Calculated results with some random noise added

wurtzite GaN [P63mc], nearest-neighbour pair of substitutional C on the Ga site and the In-on-Ga substitution
functional: approximate HSE06
+1/0 charge-state transition energy above the VBM: 3.03 eV

beta-Ga2O3 [C2/m], Li on Ga's site next to Ti on Ga's site
functional: approximate HSE06
binding energy for E_F pinned at mid-gap: 1.37 eV

baddeleyite-type HfO2, Al_Hf-Ti_Hf complex
functional: approximate HSE06
remark: the host may rearrange around Al_Hf–Ti_Hf(+1)
transition level above valence band (+1/0): 0.84 eV

BN [P63/mmc], Ge_int, q = 0, hexagonal, unpaired electrons: 2
functional: approximate r2SCAN
hopping barrier for long-range diffusion (within the (0 0 1) plane): 0.14 eV

InGaZnO4 [P2/m], Ga on Zn's site next to a vacancy of O, an ordered alloy
functional: approximate HSE06
thermodynamic +3/+1 level above the valence band: 1.65 eV

Al2O3 [C2/m], La migration by the interstitial mechanism, θ-phase, charge +3
functional: approximate r2SCAN
migration enthalpy (along [0 1 0]): 1.42 eV

3C-SiC, Al_Si substitutional defect as a nearest neighbour of substitutional B on the C site
functional: approximate HSE06
remark: Al_Si(0) may not be converged
binding energy (attraction positive) for Al_Si(0) + B_C(0) → Al_Si–B_C(0): 0.75 eV

alpha-quartz SiO2 [P3221], Hf replacing a Si atom paired with P substituting for Si
functional: approximate HSE06
binding energy (positive if they attract) (Hf_Si(0) + P_Si(+1) → Hf_Si–P_Si(+1)): 0.24 eV

diamond cubic Si, substitutional antimony on the silicon sublattice beside platinum on the silicon site
functional: approximate HSE06
binding energy (positive if they attract) (Pt_Si(-1) + Sb_Si(+1) + e⁻ → Pt_Si–Sb_Si(-1)): 1.18 eV

GaP [F-43m], diffusing Ag interstitials in the +1 charge state, zinc-blende
functional: approximate HSE06
migration energy (in all three dimensions): 0.74 eV

wurtzite AlN, single Hf atom replacing Al with the C-on-N substitution as its nearest neighbour
functional: approximate HSE06
binding energy (positive if they attract) (C_N(-1) + Hf_Al(+1) → C_N–Hf_Al(0)): 0.65 eV

m-ZrO2, Cl substituting for O directly beside the C-on-O substitution
functional: approximate HSE06
remark: a level of C_O–Cl_O may be missing
transition level above valence band (-1/-2): 4.88 eV